# ML estimates

According to ML-r2SCAN, VMnRuSi [F-43m] has an interband ε2 (1.25 eV) of 7.2. According to ML-r2SCAN, Mg4K3In [P4/mmm] has an interband ε2 (1.25 eV) of 21.8. According to ML-r2SCAN, WCr3Ir4 [I4/mmm] has an interband ε2 (1.25 eV) of 44.7. According to ML-r2SCAN, LaAuSi [P63/mmc] has an interband ε2 (1.25 eV) of 29.4.